Approximate values from a learned model for possibly hypothetical materials:

| compound | space group | method | static dielectric constant |
|---|---|---|---|
| ZnGa4As4S | Cm | ML-r²SCAN and HSE06 | 12 |
| Y4Sc3Bi3Se11S4 | P-1 | ML-r²SCANh | 27 |